Estimates for ideal, clean interfaces

[ML-predicted r2SCAN+rVV10] Im-3m K(110) on Fm-3m HfO2(111) (remark: this method failed a lab check: work of separation): work of separation = 0.6 J/m²
[ML-predicted r2SCAN+rVV10] P42/mmc PtS(101) on F-43m BN(100): work of separation = 1.9 J/m²
[ML-predicted r2SCAN+rVV10] CaCrO4(100) covered by Sb2Te2Se(0001): work of separation = 0.3 J/m²
[ML-predicted r2SCAN+rVV10] Cu2ZnSnS4(100) covered by Ar(110): work of separation = 0.1 J/m²
[ML-predicted r2SCAN+rVV10] HfIr3(111) covered by YCo5(11-21): work of separation = 4.3 J/m²
[ML-predicted r2SCAN+rVV10] PtIn2(110) covered by hexagonal La(0001): work of separation = 2.5 J/m²
[ML-predicted r2SCAN+rVV10] Pt(111) covered by HoTl(100): work of separation = 4.9 J/m²
[ML-predicted r2SCAN+rVV10] MgBe2N2(0001) covered by Zr2InN(0001) (remark: this method failed a lab check: work of separation): work of separation = 1.4 J/m²
[ML-predicted r2SCAN+rVV10] MoSi2(101) covered by NbSe2(0001): work of separation = 1.3 J/m²
[ML-predicted r2SCAN+rVV10] ZnSiAs2(110) covered by Pd3S(110) (remark: this method failed a lab check: work of separation): work of separation = 1.9 J/m²
[ML-predicted r2SCAN+rVV10] LaTe(100) covered by Ti2O3(11-20): work of separation = 1.4 J/m²
[ML-predicted r2SCAN+rVV10] Bi2Sn2O7(110) covered by TaRuSb(110): work of separation = 1.9 J/m²
[ML-predicted r2SCAN+rVV10] Cu3Au(111)/MoC(10−11) (tungsten carbide structure) (remark: this method has passed no lab check, and failed one on pairs that react): work of separation = 3 J/m²
[ML-predicted r2SCAN+rVV10] ThRh3(100) covered by CuAu3(111): work of separation = 3.1 J/m²
[ML-predicted r2SCAN+rVV10] Zr(0001) covered by RhSi(111): work of separation = 4.7 J/m²
[ML-predicted r2SCAN+rVV10] InSb(111)A covered by RuTe2(111): work of separation = 1.5 J/m²